Crystal & Symmetry & Case & Method & Remark & Result \\
\hline
MgV2O6 & C2/m & interstitial H & ML-HSE06 & further charges may be stable & transition level above valence band (+1/0) 2.39 eV \\
crystalline Ru$_{3}$Ir–a-HfO$_{2}$ interface & - & - & ML-r2SCAN & a learned potential made the glass; this method failed a lab check & effective work function 4.68 eV \\
amorphous 39.9Nb$_{2}$O$_{5}$-60.1GeO$_{2}$ (mol%) & - & - & ML-r2SCAN & a learned potential made the glass & static dielectric constant 12.7 \\
KSc$_{2}$CuSe$_{4}$ & P3m1, trigonal & - & ML-r2SCAN+rVV10 & - & hole mass 0.64 m_e \\
Mg24Zn4CrV3Ba32 & C2/m & - & ML-r2SCAN+U & - & bulk modulus 16.3 GPa \\
NaNb$_{x}$Sb$_{1-x}$O$_{3}$ (x = 0.75)–PbSn$_{x}$Ti$_{1-x}$O$_{3}$ (x = 0.5) heterointerface, strained to SrTiO$_{3}$ (001) & - & - & an ML model of a dielectric-dependent hybrid + SOC & this method failed a lab check & hole barrier from the first layer into the second -1.21 eV \\
CaEr$_{2}$Te$_{4}$ & P2/m, monoclinic & - & ML-r2SCAN and r2SCAN+rVV10 & - & electronic permittivity 7.33 \\
amorphous As84La16 oxynitride with 26% N & - & - & ML-HSE06 & a learned potential made the glass & predicted gap with tail states 3.53 eV \\
VSb$_{3}$O$_{7}$ & P$\bar{1}$, triclinic & - & ML-r2SCAN & - & electronic permittivity by r2SCAN 4.70 \\
Ni(001) on SnO2(100) (rutile structure) & - & - & ML-r2SCAN+rVV10 with HSE06 band edges & - & electron barrier -0.19 eV \\
rhombohedral Cs$_{2}$O(0001) with a tetragonal SrO$_{2}$(001) overlayer & - & - & ML-r2SCAN+rVV10 with HSE06 band edges & - & valence offset (film less substrate) -3.29 eV \\
Cd$_{2}$Ni$_{3}$O$_{8}$ & P$\bar{4}$, tetragonal & - & ML-r2SCAN & - & static permittivity 14.1 \\
Ca3MnO4 & P21/m & - & ML-r2SCAN+U & - & mean electron mass 0.64 m_e \\
amorphous Ga53In47 oxide & - & - & ML-r2SCAN+rVV10 & a learned potential made the glass & density 6.08 g/cm³ \\
In$_{x}$Ga$_{1-x}$As (x = 0.5)–ZnTe heterointerface, strained to Hg$_{0.5}$Mg$_{0.5}$S (110) & - & - & ML-HSE06 + SOC & this method failed a lab check & electron barrier from the first layer into the second 1.16 eV \\
K3NaV2O7 & C2/m & - & ML-r2SCAN, averaged at 300 K, over all directions & - & mean hole mass 7.3 mₑ \\
ordered Hf$_{0.5}$Zr$_{1.5}$Se$_{3}$ & C2/m, monoclinic & - & ML-r2SCAN & - & plasma frequency 3.80 eV \\
Re(10$\bar{1}$0)–monolayer GaTe interface & - & - & ML-r2SCAN+rVV10 with HSE06 band edges & this method failed a lab check & electron barrier 0.86 eV \\
AlHf4N3 & P63/mmc & Al and Hf on each other's sites, charge: 0 & ML-r2SCAN & - & energy to exchange two nearby atoms 3.04 eV \\
a-Ge$_{21}$Sb$_{79}$ & - & - & ML-HSE06 & a learned potential made the glass & predicted gap without tail states 1.25 eV \\
tetragonal TiAl$_{3}$(001) on orthorhombic GeSe(100) & - & - & ML-r2SCAN+rVV10 & this method failed a lab check & work of separation 1.85 J/m² \\
Si0.625Ge0.375/Si0.84375Ge0.15625 on Si0.25Ge0.75(001) & - & - & ML-HSE06 + SOC & this method failed a lab check & hole barrier from the first layer into the second 0.11 eV \\
two-layer PbBr$_{2}$ & - & - & ML-r2SCAN+rVV10 & this method failed a lab check & work of separation 0.200 J/m² \\
Fm-3m BaTe(100) on F-43m LiZnP(110) & - & - & ML-r2SCAN+rVV10 with HSE06 band edges & - & valence offset (film less substrate) -0.60 eV \\
hexagonal Ta$_{5}$N$_{6}$(10$\bar{1}$0) on top of orthorhombic AlGaN$_{2}$(100) [wurtzite (11-20)] & - & - & ML-r2SCAN+rVV10 with HSE06 band edges & this method failed a lab check & electron barrier 1.72 eV \\
NaGaSe$_{2}$ & R$\bar{3}$m, rhombohedral & - & ML-r2SCAN & - & electronic permittivity 7.28 \\
NiTe$_{2}$O$_{5}$ & Pbcn, orthorhombic & nickel–tellurium anti-site defect pair, charge: 0 & ML-r2SCAN+U & - & energy to exchange two nearby atoms 2.59 eV \\
Sr2ScGaS5 & Cmc21 & at 300 K & ML-r2SCAN & - & isotopically pure lattice thermal conductivity 2.54 W/(m K) \\
a-Sb$_{5}$Se$_{73}$Te$_{22}$ & - & - & ML-r2SCAN with HSE06's shift & a learned potential made the glass; this method failed a lab check & predicted Tauc gap 0.94 eV \\
Fm-3m PbF2(111) on Fm-3m ThO2(111) & - & - & ML-r2SCAN+rVV10 with HSE06 band edges & - & valence offset (film less substrate) -0.57 eV \\
CaPtGaGe$_{2}$ & I$\bar{4}$m2, tetragonal & - & ML-r2SCAN & - & shear modulus 31.3 GPa \\
amorphous Ge45As27Sb15Se13 & - & - & ML-r2SCAN with HSE06's shift & a learned potential made the glass; this method failed a lab check & predicted Tauc gap 0.35 eV \\